Al<sub>5</sub>P<sub>3</sub>S<sub>3</sub> (Pmm2); ML-r2SCAN+rVV10; ΔE<sub>f</sub> -0.93 eV atom⁻¹
Al<sub>3</sub>ZnAs<sub>3</sub>SeS (Pnna); ML-r2SCAN+rVV10; ΔE<sub>f</sub> -0.64 eV atom⁻¹
Ta3Ir4WTe4 (P2/m); ML-r2SCAN+rVV10; ΔE<sub>f</sub> -0.36 eV atom⁻¹
Rb<sub>2</sub>CaZn<sub>2</sub>Si<sub>2</sub>H<sub>10</sub> (C2/m); ML-r2SCAN meta-GGA; ΔE<sub>f</sub> -0.23 eV atom⁻¹